Estimates, from a fitted model

# ML-estimated Debye temperature θ_D [kelvin]; ML-estimated formation enthalpy [eV atom⁻¹]
Au2SnLa = 154 -0.73
Ce2MnNi3 = 213 -0.36
Ta3VO6 = 425 -2.66
Si2MgPt16 = 239 -0.32
AgSbPt = 182 -0.28
Fe0.9Co0.1As = 406 -0.24
CuC6 = 565 0.33
TbCoAl4Ge2 = 426 -0.53